Estimates for ideal, clean interfaces

Compound & Method & Remark & Work of separation [J/m²] \\
\hline
C2/c Bi2Ti4O11(20-1) on P-3m1 Ho2O2Se(0001) & ML-predicted r2SCAN+rVV10 & - & 0.89 \\
cubic LaZn(110) covered by α-V3S(110) & ML-predicted r2SCAN+rVV10 & - & 2.26 \\
P4/mmm NbIr(100) on Pnma MoO3(100) & ML-predicted r2SCAN+rVV10 & this method failed a lab check: work of separation & 3.43 \\
tetragonal CuGaSe2(110) covered by cubic LaMg(110) & ML-predicted r2SCAN+rVV10 & this method failed a lab check: work of separation & 1.96 \\
tetragonal Sr4P2O(001) covered by cubic SrS(100) & ML-predicted r2SCAN+rVV10 & - & 0.53 \\
tetragonal CdZnTe2(100) [zincblende (110)] covered by rhombohedral RbLaS2(10-14) & ML-predicted r2SCAN+rVV10 & - & 0.45 \\
vacancy-ordered double perovskite Cs2ZrCl6(110) covered by tetragonal CuAlS2(110) & ML-predicted r2SCAN+rVV10 & - & 0.39 \\
hexagonal NaO(10-10) covered by cubic TaC(100) & ML-predicted r2SCAN+rVV10 & this method failed a lab check: work of separation & 1.17 \\
Cu3Au-type VIr3(100) covered by tetragonal Ta2B(101) & ML-predicted r2SCAN+rVV10 & - & 5.55 \\
tetragonal BaWO4(101) covered by rhombohedral MgCN2(11-20) & ML-predicted r2SCAN+rVV10 & - & 0.81 \\
rhombohedral Zr3O(10-11) covered by tetragonal Pd4Se(100) & ML-predicted r2SCAN+rVV10 & - & 4.64 \\
Fd-3m HfW2(100) on I-42m Cu2CdSnS4(001) & ML-predicted r2SCAN+rVV10 & this method failed a lab check: work of separation & 3.79 \\
Immm V3B4(001) on Pm-3m Ni3Si(110) & ML-predicted r2SCAN+rVV10 & - & 5.44 \\
Pt(001)/Mo2C(101) & ML-predicted r2SCAN+rVV10 & this method has passed no lab check, and failed one on pairs that react & 4.57 \\
cubic LaNi2(111) covered by β-Co(110) & ML-predicted r2SCAN+rVV10 & - & 2.93 \\
I41/amd Sn(101) on Pnma LaRhO3(001) & ML-predicted r2SCAN+rVV10 & this method failed a lab check: work of separation & 1.82 \\